Surrogate-model predictions

Task: estimate the surrogate HSE06 result for a complex of Fe on the B site and a Sr_B substitution in BN (F-43m).
Answer: binding energy for all-neutral constituents 1.04 eV

Task: estimate the surrogate HSE06 result for an Ag_Si substitution paired with a H interstitial in 4H-SiC.
Answer: energy gain upon Ag_Si(-2) + H_i(+1) → Ag_Si–H_i(-1) 2.35 eV

Task: estimate the surrogate HSE06 result for a single Ag atom replacing Si with one Pt atom in place of a host Si atom as its nearest neighbour in silicon.
Answer: neutral binding energy 1.54 eV

Q: What does ML-predicted HSE06 give for a nearest-neighbor pair of titanium replacing an indium atom and calcium at an indium site in InGaZnO4 (P2/m) (an ordered alloy)?
A: The binding energy of the +1 complex is 0.22 eV.

Task: estimate the ML-HSE06 result for I on the O sublattice paired with Si occupying one O site at nearest-neighbour distance in m-HfO2.
Answer: binding energy (positive if they attract) (I_O(+1) + Si_O(-2) → I_O–Si_O(-1)) 1.33 eV

Q: What does estimated HSE06 give for a complex of aluminum replacing a carbon atom and palladium replacing a carbon atom in diamond?
A: The binding energy (positive if they attract) (Al_C(+1) + Pd_C(+1) → Al_C–Pd_C(+2)) is 4.02 eV.

Task: estimate the surrogate HSE06 result for an interstitial N atom directly beside Ga occupying one N site in wurtzite AlN (P63mc).
Answer: reaction energy gain for Ga_N(+2) + N_i(+1) → Ga_N–N_i(+3) 2.75 eV

Q: What does surrogate HSE06 give for Sr replacing a Si atom next to an O atom at an interstitial site in α-quartz SiO2?
A: The association energy for Sr_Si(+1) + O_i(+1) → Sr_Si–O_i(+2) is 2.6 eV.